Within ML-DFT-r2SCAN, Cu3NbSe3S in R3m (temperature: 300 K) is found to have an isotopically pure κph of 5.3 W m-1 K-1.
Ba2NbN3 in C2/c (temperature: 300 K) was studied in ML-DFT-r2SCAN, where its isotopically pure κph equals 1.84 W m-1 K-1.